{"formula": "orthorhombic Ge4Se9", "sg": "Pca2_1", "case": "O_Se", "xc": "ML-DFT-HSE06", "remark": "further charges may be stable", "trap level E_t − E_v (+1/0) [eV]": 0.14}